Lu6BrClO8 (P-1)
functional: ML-HSE06
estimated band gap: 5.1 eV

PdSn/AlN(10-10) contact
functional: ML-r²SCAN
specific interfacial energy: 2.3 J m⁻²

CaHgAlGaO5 (P212121)
functional: ML-r²SCAN
estimated band gap: 1.9 eV

tetragonal Ir1 Mg2 (I4/mmm, #139)
functional: ML-r²SCAN
bulk modulus K: 85 GPa